* Hf2BC (space group Cmcm, no. 63): ML-r2SCAN meta-GGA vF,rms 5.41 ×10⁵ m/s
* MgNi5Al4 (space group P4/mmm): ML-r2SCAN meta-GGA vF,rms 6.23 ×10⁵ m/s
* LaAlRuO6 (space group P312, no. 149): ML-r²SCAN+U vF,rms 0.98 ×10⁵ m/s
* LiCo3Ga4 (space group Pmmm, no. 47): ML-r2SCAN meta-GGA vF,rms 4.23 ×10⁵ m/s